# Estimates from a network trained on simulations for known or invented materials (not calculations)

formula & functional & remark & elastic modulus [GPa] \\
\hline
amorphous W60Al40 oxynitride with 60% N & ML-r2SCAN+rVV10 & a learned potential made the glass & 142 \\
a-La2O3-Al2O3-SiO2-HfO2 (molar ratio 39.8:16.4:31.2:12.5) & ML-r2SCAN+rVV10 & a learned potential made the glass & 88 \\
a-Ge51Se40Te9 & ML-r2SCAN+rVV10 & a learned potential made the glass & 31 \\
a-Ga2O3-BaO (molar ratio 68.1:31.9) & ML-r2SCAN+rVV10 & a learned potential made the glass & 80 \\
a-Sc2O3-Al2O3-Ta2O5 (molar ratio 46:29:25) & ML-r2SCAN+rVV10 & a learned potential made the glass & 130 \\
amorphous Na46P36Al18 oxide & ML-r2SCAN+rVV10 & a learned potential made the glass & 45 \\
a-SiO2-B2O3-TiO2-HfO2 (molar ratio 62.3:9.3:15.3:13.1) & ML-r2SCAN+rVV10 & a learned potential made the glass & 61 \\
a-Hf0.76Si0.12Zr0.12O1.38N0.41 & ML-r2SCAN+rVV10 & a learned potential made the glass & 150 \\
amorphous Si83Zr9La8 oxynitride with 39% N & ML-r2SCAN+rVV10 & a learned potential made the glass & 125 \\
a-Te84Ir16 & ML-r2SCAN+rVV10 & a learned potential made the glass & 25 \\
Fe58P32Nb10 metallic glass & ML-DFT-r2SCAN & a learned potential made the glass; the modulus is about 15% above a fully relaxed glass's & 155 \\
a-La45N35H20 (ρ = 2.272 g/cm³) & ML-r2SCAN+rVV10 & a learned potential made the glass & 68 \\
a-Ba0.64La0.36O0.47N0.47 & ML-r2SCAN+rVV10 & a learned potential made the glass & 37 \\
amorphous Fe63Cr29Nb8 & ML-DFT-r2SCAN & a learned potential made the glass; the modulus is about 15% above a fully relaxed glass's & 132 \\
a-GeO2-Nb2O5 (molar ratio 89.5:10.5) & ML-r2SCAN+rVV10 & a learned potential made the glass & 46 \\
a-Ga52As48 & ML-r2SCAN+rVV10 & a learned potential made the glass & 61 \\